All values below are estimates from a machine-learned model of what the named method would give, not calculations or measurements. Some random noise has been added.

In this work, the work of separation (relaxed separated slabs minus the joined interface, per unit area, with the impurity on its preferred side) for the Sc(0001)/B-ended ZrB2(0001) (aluminium diboride structure) stack with 11.5 H atoms per square nanometre between the layers (remark: this method has passed no lab check, and failed one on pairs that react) at the surrogate r2SCAN+rVV10 level is about 7.2 J/m².
Surrogate r2SCAN+rVV10 puts the film-substrate work of separation (including relaxation, with the impurity remaining on the surface where it is more stable) for Pt(001) in contact with PtCoO2(01-12) (delafossite structure) across an interface containing 2.9 atoms/nm² of Cl (remark: this method has passed no lab check, and failed one on pairs that react) at about 0.90 J/m².
In the surrogate r2SCAN description of an interface holding 3.0e14 N atoms per square centimetre between Pb(001) and MnP-type NiSi(011) (remark: not checked against measurements), the interfacial work of separation is 0.93 J/m².
Q: What is the surrogate r2SCAN separation energy per unit area (after relaxation, impurity kept on the side that minimizes the energy) for Mo(110) on TaN(001) (rock salt structure) with 2.1 H atoms per square nanometre trapped beneath the film (remark: not checked against measurements)? A: 3.15 J/m².
For a system consisting of the Au(111)-on-rock salt-type HfN(110) interface carrying S at a coverage of 0.45 ML (remark: this method has passed no lab check, and failed one on pairs that react), the surrogate r2SCAN+rVV10 separation energy per unit area (after relaxation, impurity kept on the side that minimizes the energy) is 0.70 J/m2.
